Surrogate-model predictions

At the estimated HSE06 level, the vacancy–lithium complex (V_Zn–Li_i) in wurtzite zinc oxide shows an E_bind (positive = bound) for (V_Zn-Li_i) (q = -1) from V_Zn (q = -2) + Li_i (q = +1) of 2.51 eV.
According to estimated HSE06, Cl on N's site next to Hf on B's site in h-BN (space group P63/mmc) has an E_bind (positive = bound) for (Cl_N-Hf_B) (q = -1) from Cl_N (q = 0) + Hf_B (q = -1) of 2.39 eV.
At the estimated HSE06 level, the yttrium–carbon complex (Y_Al–C_i) in wurtzite aluminum nitride (space group P63mc) shows an E_bind (positive = bound) for (Y_Al-C_i) (q = +4) from Y_Al (q = 0) + C_i (q = +4) of 0.47 eV.
According to ML-HSE06, the tungsten–beryllium complex (W_Mo–Be_i) in molybdenite (molybdenum disulfide) (space group P63/mmc) has an E_bind (positive = bound) for (W_Mo-Be_i) (q = 0) from W_Mo (q = 0) + Be_i (q = 0) of 0.01 eV.
According to estimated HSE06, La on Al's site next to La on Al's site in theta-Al2O3 (space group C2/m) has an E_bind (positive = bound) for neutral defects of 0.12 eV.
According to ML-HSE06, the magnesium–magnesium complex (Mg_Ga–Mg_Ga) in zincblende gallium arsenide has an E_bind (positive = bound) for E_F = E_v + E_g/2 of -0.32 eV.
At the ML-predicted HSE06 level, the gallium–tantalum complex (Ga_N–Ta_Ga) in wurtzite gallium nitride shows an E_bind (positive = bound) for (Ga_N-Ta_Ga) (q = +1) from Ga_N (q = -1) + Ta_Ga (q = +2) of 1.95 eV.
At the ML-predicted HSE06 level, the tin–nickel complex (Sn_La–Ni_i) in hexagonal lanthanum oxide shows an E_bind (positive = bound) for neutral defects of 0.81 eV.
At the ML-predicted HSE06 level, the magnesium–tantalum complex (Mg_Hf–Ta_Zr) in ordered Hf0.5Zr0.5O2 (space group Pc) (ordered mixed crystal) shows an E_bind (positive = bound) for (Mg_Hf-Ta_Zr) (q = +2) from Mg_Hf (q = +1) + Ta_Zr (q = +1) of 0.15 eV.
According to ML-predicted HSE06, Cl on O's site next to a vacancy of In in bixbyite In2O3 (space group Ia-3) has an E_bind (positive = bound) for (Cl_O-V_In) (q = 0) from Cl_O (q = +1) + V_In (q = -1) of 1.78 eV.
According to ML-HSE06, the barium–niobium complex (Ba_Zr–Nb_Zr) in monoclinic zirconia (space group P21/c) has an E_bind (positive = bound) for (Ba_Zr-Nb_Zr) (q = +2) from Ba_Zr (q = +1) + Nb_Zr (q = +1) of 0.16 eV.
At the estimated HSE06 level, the aluminum–scandium complex (Al_C–Sc_Si) in 4H-silicon carbide shows an E_bind (positive = bound) for (Al_C-Sc_Si) (q = +3) from Al_C (q = +2) + Sc_Si (q = 0) + h⁺ of 1.83 eV.
According to ML-HSE06, the phosphorus–tungsten complex (P_Hf–W_Hf) in hafnium oxide (space group Pca21) has an E_bind (positive = bound) for (P_Hf-W_Hf) (q = -4) from P_Hf (q = -3) + W_Hf (q = -1) of 0.24 eV.
According to ML-estimated HSE06, As on O's site next to interstitial K in α-quartz SiO2 (space group P3221) has an E_bind (positive = bound) for neutral defects of 5.05 eV.
According to estimated HSE06, In on Si's site next to Pd on Si's site in diamond cubic Si (space group Fd-3m) has an E_bind (positive = bound) for (In_Si-Pd_Si) (q = -1) from In_Si (q = -1) + Pd_Si (q = 0) of 0.59 eV.
According to ML-estimated HSE06, the silver–fluorine complex (Ag_Y–F_O) in cubic yttrium oxide has an E_bind (positive = bound) for (Ag_Y-F_O) (q = -3) from Ag_Y (q = -2) + F_O (q = -1) of 0.31 eV.
At the estimated HSE06 level, the magnesium–molybdenum complex (Mg_Ga–Mo_Ga) in beta-gallium oxide (space group C2/m) shows an E_bind (positive = bound) for (Mg_Ga-Mo_Ga) (q = +1) from Mg_Ga (q = -1) + Mo_Ga (q = +2) of 0.87 eV.
According to surrogate HSE06, the scandium–tellurium complex (Sc_Ga–Te_O) in IGZO (space group P2/m) (ordered mixed crystal) has an E_bind (positive = bound) for (Sc_Ga-Te_O) (q = +2) from Sc_Ga (q = 0) + Te_O (q = +2) of 0.31 eV.
At the ML-HSE06 level, the cadmium–copper complex (Cd_Ga–Cu_Ga) in zincblende gallium phosphide (space group F-43m) shows an E_bind (positive = bound) for (Cd_Ga-Cu_Ga) (q = -3) from Cd_Ga (q = -1) + Cu_Ga (q = -2) of -0.64 eV.
At the surrogate HSE06 level, the aluminum–tellurium complex (Al_Ge–Te_Ge) in diamond-cubic germanium (space group Fd-3m) shows an E_bind (positive = bound) for (Al_Ge-Te_Ge) (q = +1) from Al_Ge (q = -1) + Te_Ge (q = +2) of 0.84 eV.
According to surrogate HSE06, the magnesium–vacancy complex (Mg_Si–V_O) in disilicon dinitride oxide (space group Cmc21) has an E_bind (positive = bound) for E_F = E_v + E_g/2 of 1.03 eV.